Machine-learning estimates for materials that may not exist (not first-principles results):

| Formula | Symmetry | Theory | Refractive index |
|---|---|---|---|
| HNdO₂ | C2, No. 5 | ML-r2SCAN, of the electrons alone, at long wavelengths | 1.91 |
| Na2ZnSn2S6 | Fdd2 | ML-r2SCAN and r2SCAN+rVV10 | 2.13 |
| CuScAl₄Se₈ | C2, No. 5 | ML-hybrid DFT (HSE06) | 2.42 |
| Ba₄Al₂Te₂S₅ | P4/mbm, No. 127 | ML-r2SCAN and r2SCAN+rVV10 | 2.31 |
| RbErO2 | P63/mmc | ML-r2SCANh, of the electrons alone, at long wavelengths | 1.84 |
| K₂HfO₃ | C2/m, No. 12 | ML-hybrid DFT (HSE06) | 1.77 |
| CaPaBr₆ | C2/m, No. 12 | ML-r2SCAN and r2SCAN+rVV10 | 1.83 |
| Ca₅Zr₂P₆ | Pbam, No. 55 | ML-DFT (r2SCAN) | 3.12 |